Machine-learning estimates, not calculations

Calculations on a film of Cu(100) on NbIr(101) with ML-estimated r2SCAN+rVV10 yield a W_sep of 3.87 J/m2.
Calculations on Cmcm VB(010) on Fm-3m YH2(111) with ML-estimated r2SCAN+rVV10 yield a W_sep of 2.67 J/m2.
Calculations on a film of LaRhO3(001) on SnO(001) with ML-estimated r2SCAN+rVV10 yield a W_sep of 1.11 J/m2.
Calculations on a film of hexagonal NbN(10-10) on NaRhO2(0001) with ML-estimated r2SCAN+rVV10 (remark: this method failed a lab check: work of separation) yield a W_sep of 0.99 J/m2.
With ML-estimated r2SCAN+rVV10, we obtain for a film of WN(10-10) on Cu2O(110) (remark: this method failed a lab check: work of separation) a W_sep of 1.4 J/m2.
With ML-estimated r2SCAN+rVV10, we obtain for a film of LaZn(110) on NiF2(110) (remark: this method failed a lab check: work of separation) a W_sep of 0.93 J/m2.
With ML-estimated r2SCAN+rVV10, we obtain for a film of YGe(010) on ε-GaSe(0001) (remark: this method failed a lab check: work of separation) a W_sep of 0.77 J/m2.
Calculations on a film of Ru2Si(100) on NaNO3(11-20) with ML-estimated r2SCAN+rVV10 (remark: this method failed a lab check: work of separation) yield a W_sep of 1.12 J/m2.
With ML-estimated r2SCAN+rVV10, we obtain for a film of TiRe(100) on SrHg(111) a W_sep of 2.42 J/m2.
Calculations on Ce(001) bonded to AlF3(01−12) with ML-estimated r2SCAN+rVV10 (remark: this method failed a lab check: a work of adhesion's change between two substrates) yield a W_sep of 1 J/m2.
Calculations on a film of LuPd(110) on NbAs2(001) with ML-estimated r2SCAN+rVV10 yield a W_sep of 3.28 J/m2.
With ML-estimated r2SCAN+rVV10, we obtain for Im-3m K(111) on P-3m1 AgScSe2(0001) (remark: this method failed a lab check: work of separation) a W_sep of 1.21 J/m2.
Calculations on Sb(0001) on NaCl(110) (rock salt structure) with ML-estimated r2SCAN+rVV10 (remark: this method failed a lab check: a work of adhesion's change between two substrates) yield a W_sep of 0.25 J/m2.
Calculations on I-42d CuPN2(110) on P21/c Ba2TiO4(001) with ML-estimated r2SCAN+rVV10 yield a W_sep of 1.37 J/m2.
With ML-estimated r2SCAN+rVV10, we obtain for Pnma Co2Si(101) on P21/c Ba2Bi2O5(10-1) (remark: this method failed a lab check: work of separation) a W_sep of 1.42 J/m2.
Calculations on a film of HfTe5(021) on Ag3Sn(100) with ML-estimated r2SCAN+rVV10 yield a W_sep of 0.66 J/m2.
With ML-estimated r2SCAN+rVV10, we obtain for a film of Bi2MgO6(110) on Ca3BiN(110) a W_sep of 3.1 J/m2.
With ML-estimated r2SCAN+rVV10, we obtain for Im-3m Na(100) on P4mm BaTiO3(110) (remark: this method failed a lab check: work of separation) a W_sep of 0.76 J/m2.
With ML-estimated r2SCAN+rVV10, we obtain for a film of Gd2BiO2(101) on HfGe2(010) a W_sep of 1.69 J/m2.
Calculations on P4/nmm BiOBr(001) on Fd-3m Si(100) with ML-estimated r2SCAN+rVV10 yield a W_sep of 0.32 J/m2.
Calculations on Os(0001) bonded to VC(001) with ML-estimated r2SCAN+rVV10 (remark: this method has passed no lab check, and failed one on pairs that react) yield a W_sep of 4.04 J/m2.
Calculations on Au(001) bonded to HfSi2(111) with ML-estimated r2SCAN+rVV10 (remark: this method has passed no lab check, and failed one on pairs that react) yield a W_sep of 2.44 J/m2.
With ML-estimated r2SCAN+rVV10, we obtain for a film of Ta3B2(111) on PtTe2(0001) a W_sep of 2.13 J/m2.
Calculations on a film of HoHg(110) on IrF3(01-12) with ML-estimated r2SCAN+rVV10 (remark: this method failed a lab check: work of separation) yield a W_sep of 3.69 J/m2.
Calculations on a film of MnPd(110) on CaIn2P2(10-10) with ML-estimated r2SCAN+rVV10 (remark: this method failed a lab check: work of separation) yield a W_sep of 1.6 J/m2.
Calculations on a film of TiSi2(111) (Fddd) on Mg(10-11) with ML-estimated r2SCAN+rVV10 yield a W_sep of 1.6 J/m2.
Calculations on Immm Na2PtO2(001) on I-42d ZnSnSb2(101) with ML-estimated r2SCAN+rVV10 yield a W_sep of 0.66 J/m2.
Calculations on P42/mnm MoO2(101) on P63/mmc AgCoO2(0001) with ML-estimated r2SCAN+rVV10 (remark: this method failed a lab check: work of separation) yield a W_sep of 1.58 J/m2.
Calculations on P-6m2 WN(10-10) on Pm-3m CoGa(111) with ML-estimated r2SCAN+rVV10 yield a W_sep of 3.14 J/m2.
Calculations on Ce(111) bonded to corundum-type Al2O3(01−12) with ML-estimated r2SCAN+rVV10 (remark: this method failed a lab check: a work of adhesion's change between two substrates) yield a W_sep of 1.6 J/m2.
Calculations on Im-3m Ta(111) on P-4m2 AlInP2(001) [zincblende (100)] with ML-estimated r2SCAN+rVV10 (remark: this method failed a lab check: work of separation) yield a W_sep of 3.49 J/m2.
Calculations on a film of CoSn2(101) on YB2(10-10) with ML-estimated r2SCAN+rVV10 yield a W_sep of 2.79 J/m2.